Co2Rh3Si3 (space group Pbam)
functional: ML-r2SCAN
μ_0M_s: 0.102 T

CoSc3H (space group Pm-3m)
functional: ML-r2SCAN
μ_0M_s: 0.087 T